# Surrogate-model predictions

ML-r2SCAN with HSE06 band edges predicts that a sodium-site vacancy (VNa) in Cu3Na2CsP2 (R-3m, #166) (Δμ at the growth limit of lowest defect ΔHf) (remark: further charges may be stable) has a formation energy with Fermi level at valence band top (charge -1) of 1.21 eV.
ML-r2SCAN with HSE06 band edges gives In vacancy in BaBi2In2O7 (P42/mnm) (in the growth that favours it most) (remark: further charges may be stable) a formation energy with Fermi level at valence band top (charge -1) of 5.15 eV.
ML-r2SCAN+rVV10 with HSE06 band edges predicts that a tellurium interstitial (Te_i) in CeRb3Sb2Te6 (C2/m, #12) (Δμ at the growth limit of lowest defect ΔHf) (remark: further charges may be stable) has a formation energy with Fermi level at valence band top (charge -1) of 2.59 eV.
ML-r2SCAN with HSE06 band edges gives silicon on the aluminum site (SiAl) in AlSb (aluminum antimonide) (P4_2/mnm, #136) (Δμ at the growth limit of lowest defect ΔHf) (remark: further charges may be stable) a formation energy with Fermi level at valence band top (charge -1) of 2.77 eV.
ML-r2SCAN with HSE06 band edges predicts that bromine on the oxygen site (BrO) in SrZnO2 (strontium zinc oxide) (Pnma, #62) (Δμ at the growth limit of lowest defect ΔHf) (remark: further charges may be stable) has a formation energy with Fermi level at valence band top (charge -1) of 7.37 eV.
ML-r2SCAN with HSE06 band edges predicts that C on P's site in CdP2 (Pna21) (in the growth that favours it most) (remark: further charges may be stable) has a formation energy with Fermi level at valence band top (charge -1) of 3.21 eV.
ML-r2SCAN with HSE06 band edges gives tellurium on the barium site (Te_Ba) in V2Ba2TeO9 (P-1, #2) (Δμ at the growth limit of lowest defect ΔHf) (remark: further charges may be stable) a formation energy with Fermi level at valence band top (charge -1) of 5.00 eV.
ML-r2SCAN with HSE06 band edges gives oxygen on the phosphorus site (OP) in FeP4 (iron tetraphosphide) (P2_1/c, #14) (Δμ at the growth limit of lowest defect ΔHf) (remark: further charges may be stable) a formation energy with Fermi level at valence band top (charge -1) of 4.01 eV.
ML-r2SCAN with HSE06 band edges gives Cr vacancy in Li2SrCr2Se5 (P3m1) (in the growth that favours it most) (remark: further charges may be stable) a formation energy with Fermi level at valence band top (charge -1) of 2.59 eV.
ML-r2SCAN+rVV10 with HSE06 band edges predicts that fluorine on the selenium site (FSe) in Ge4Se3S (P-1, #2) (Δμ at the growth limit of lowest defect ΔHf) (remark: further charges may be stable) has a formation energy with Fermi level at valence band top (charge -1) of 2.49 eV.
ML-r2SCAN with HSE06 band edges gives Ga vacancy in Sr2GaVO6 (P-1) (in the growth that favours it most) (remark: further charges may be stable) a formation energy with Fermi level at valence band top (charge -1) of 5.56 eV.
ML-r2SCAN with HSE06 band edges predicts that hydrogen in an interstitial position (H_i) in Al2La2SrO7 (I4/mmm, #139) (Δμ at the growth limit of lowest defect ΔHf) (remark: further charges may be stable) has a formation energy with Fermi level at valence band top (charge -1) of 5.05 eV.